According to ML-r2SCAN meta-GGA, the (010) surface of LaSc3Hf2Ta2N10 (Pm) has an ionisation energy of 3.81 eV. According to ML-HSE06 hybrid DFT, NaBa3N (P63/mmc) has a predicted energy gap of 0.00 eV. At the ML-HSE06 hybrid DFT level, LuRhO3 (R3c) shows an electronic part of the relative permittivity (εel) of 6.27. According to ML-r2SCAN meta-GGA, the ZnGa5Sn (001) surface (P4/nmm) has a work function Φ of 4.34 eV. At the ML-r²SCAN with HSE06 band edges level, Mo3Os on ZnO(0001) (remark: this method failed a lab check) shows an Ec − EF at the interface of -0.35 eV. At the ML-r2SCAN meta-GGA level, Ag2MgGeSe4 (I-4) shows an isotope-pure κph at T = 300 K, averaged over directions (BTE, r2SCAN) of 0.48 W m⁻¹ K⁻¹. At the ML-r2SCAN meta-GGA level, a-Ni0.35Fe0.3B0.28Zr0.07 (remark: a learned potential made the glass) shows a mass density of 7.53 g cm⁻³. At the ML-r²SCAN+rVV10 level, O6H5AsN2S2 (P-1) shows an electron band mass of 1.45 m_e. According to ML-r2SCAN meta-GGA, CsCaP3O9 (P-1) has a static dielectric constant κ of 5.86. At the ML-r²SCAN+rVV10 level, a two-layer B2S2O9 slab (remark: this method failed a lab check) shows a work of separation of 0.239 J/m^2. According to an ML model of a dielectric-dependent hybrid with spin–orbit coupling, the AgTaO3–CaZrO3 heterointerface, (001) orientation, at the in-plane lattice constant of KTaO3 (remark: this method failed a lab check) has a valence band offset Ev(AgTaO3) − Ev(CaZrO3) of 1.01 eV. According to ML-r2SCAN meta-GGA, the CaMgSe2 (010) surface (Pmmn) has a surface energy σ of 0.42 J/m^2. According to ML-r2SCAN meta-GGA, the spinel manganese chromite (110) surface (from the bulk band edges) has an ionisation energy of 5.22 eV. According to ML-r2SCAN meta-GGA, BaZn2RhH8 (P42/mmc) has a predicted energy gap of 0.00 eV. According to ML-RPBE, the ordered Mg0.75Cd0.25Te (100) surface (P-43m) has a RPBE ΔE_ads(*S) of 0.37 eV. According to ML-r²SCAN+U, V2NiMoP4O18 (Cc) (remark: without LO-TO splitting) has a highest optical phonon frequency at Γ of 1216 1/cm.